ML estimates for real and hypothetical materials (not simulated directly)

We ran an ML model of a dielectric-dependent hybrid+SOC on the interface of β-Al0.75In0.5Ga0.75O3 with β-In0.25Ga1.75O3, pseudomorphic on β-In0.25Ga1.75O3(001) (remark: this method failed a lab check) and found that its electron barrier from the first layer into the second is -0.24 eV.
We ran an ML model of a dielectric-dependent hybrid+SOC on the interface of AgNbO3 with K0.5Ag0.5Ta0.5Nb0.5O3, pseudomorphic on SrTiO3(001) (remark: this method failed a lab check) and found that its electron barrier from the first layer into the second is 0.28 eV.
When the interface of KTa0.5Sb0.5O3 with NaSbO3, pseudomorphic on CaZr0.75Ti0.25O3(001) is calculated with an ML model of a dielectric-dependent hybrid+SOC (remark: this method failed a lab check), the electron barrier from the first layer into the second is -2.19 eV.
When the interface of BaTiO3 with La0.5Y0.5LuO3, pseudomorphic on SrTiO3(001) is calculated with an ML model of a dielectric-dependent hybrid+SOC (remark: this method failed a lab check), the electron barrier from the first layer into the second is 3.56 eV.
We ran an ML model of a dielectric-dependent hybrid+SOC on the interface of β-Al0.75In0.5Ga0.75O3 with β-Al1.25In0.25Ga0.5O3, pseudomorphic on β-Al0.5Ga1.5O3(−201) (remark: this method failed a lab check) and found that its electron barrier from the first layer into the second is 0.61 eV.
We ran an ML model of a dielectric-dependent hybrid+SOC on the interface of KNbO3 with AgTaO3, pseudomorphic on LaInO3(001) (remark: this method failed a lab check) and found that its electron barrier from the first layer into the second is 0.75 eV.
When PbSnO3/Ba0.5Pb0.5SnO3 on SrHf0.75Ti0.25O3(001) is calculated with an ML model of a dielectric-dependent hybrid+SOC (remark: this method failed a lab check), the electron barrier from the first layer into the second is -0.43 eV.
When the interface of PbZr0.25Ge0.75O3 with LaGa0.5Sc0.5O3, pseudomorphic on PbTiO3(001) is calculated with an ML model of a dielectric-dependent hybrid+SOC (remark: this method failed a lab check), the electron barrier from the first layer into the second is 2.64 eV.
When the interface of β-Al1.5Ga0.5O3 with β-Ga2O3, pseudomorphic on β-Al0.75Ga1.25O3(−201) is calculated with an ML model of a dielectric-dependent hybrid+SOC (remark: this method failed a lab check), the electron barrier from the first layer into the second is -1.27 eV.
When the interface of LaAlO3 with PbHfO3, pseudomorphic on NdGaO3(001) is calculated with an ML model of a dielectric-dependent hybrid+SOC (remark: this method failed a lab check), the electron barrier from the first layer into the second is -1.48 eV.
We ran an ML model of a dielectric-dependent hybrid+SOC on NaTa0.25Nb0.75O3/KNbO3 on SrTiO3(001) (remark: this method failed a lab check) and found that its electron barrier from the first layer into the second is -0.50 eV.
When SrSnO3/LaAl0.25Sc0.75O3 on LaScO3(001) is calculated with an ML model of a dielectric-dependent hybrid+SOC (remark: this method failed a lab check), the electron barrier from the first layer into the second is 2.60 eV.
We ran an ML model of a dielectric-dependent hybrid+SOC on the interface of BiGaO3 with Ca0.5Pb0.5Hf0.75Ti0.25O3, pseudomorphic on LaAlO3(001) (remark: this method failed a lab check) and found that its electron barrier from the first layer into the second is 0.16 eV.
We ran an ML model of a dielectric-dependent hybrid+SOC on the interface of β-Al1.25Ga0.75O3 with β-Al0.5In0.5GaO3, pseudomorphic on β-Ga2O3(010) (remark: this method failed a lab check) and found that its electron barrier from the first layer into the second is -1.40 eV.
When the interface of β-Al1.5Ga0.5O3 with β-Al0.75Ga1.25O3, pseudomorphic on β-Al1.25In0.25Ga0.5O3(001) is calculated with an ML model of a dielectric-dependent hybrid+SOC (remark: this method failed a lab check), the electron barrier from the first layer into the second is -0.67 eV.
When the interface of LaAl0.75Sc0.25O3 with PbTiO3, pseudomorphic on BiSc0.75In0.25O3(001) is calculated with an ML model of a dielectric-dependent hybrid+SOC (remark: this method failed a lab check), the electron barrier from the first layer into the second is -2.45 eV.
We ran an ML model of a dielectric-dependent hybrid+SOC on the interface of β-Al1.5In0.5O3 with β-Al0.5In0.25Ga1.25O3, pseudomorphic on β-Al1.5In0.5O3(001) (remark: this method failed a lab check) and found that its electron barrier from the first layer into the second is -0.59 eV.
We ran an ML model of a dielectric-dependent hybrid+SOC on the interface of β-Al0.75Ga1.25O3 with β-Al1.5Ga0.5O3, pseudomorphic on β-Ga2O3(−201) (remark: this method failed a lab check) and found that its electron barrier from the first layer into the second is 0.63 eV.
We ran an ML model of a dielectric-dependent hybrid+SOC on the interface of LaScO3 with Ba0.5Pb0.5Sn0.25Ti0.75O3, pseudomorphic on PrScO3(001) (remark: this method failed a lab check) and found that its electron barrier from the first layer into the second is -2.81 eV.
We ran an ML model of a dielectric-dependent hybrid+SOC on the interface of LaAl0.25In0.75O3 with KNbO3, pseudomorphic on SrTiO3(001) (remark: this method failed a lab check) and found that its electron barrier from the first layer into the second is -2.74 eV.
We ran an ML model of a dielectric-dependent hybrid+SOC on the interface of K0.5Na0.5Ta0.25Nb0.75O3 with K0.5Ag0.5Ta0.25Sb0.75O3, pseudomorphic on LaScO3(001) (remark: this method failed a lab check) and found that its electron barrier from the first layer into the second is -0.51 eV.
When the interface of LaSc0.25In0.75O3 with KNb0.75Sb0.25O3, pseudomorphic on SrTiO3(001) is calculated with an ML model of a dielectric-dependent hybrid+SOC (remark: this method failed a lab check), the electron barrier from the first layer into the second is -2.79 eV.
We ran an ML model of a dielectric-dependent hybrid+SOC on the interface of β-Al1.25In0.25Ga0.5O3 with β-AlIn0.25Ga0.75O3, pseudomorphic on β-AlIn0.5Ga0.5O3(010) (remark: this method failed a lab check) and found that its electron barrier from the first layer into the second is -0.12 eV.
When the interface of KNbO3 with BaSn0.25Ti0.75O3, pseudomorphic on PbSnO3(001) is calculated with an ML model of a dielectric-dependent hybrid+SOC (remark: this method failed a lab check), the electron barrier from the first layer into the second is 0.43 eV.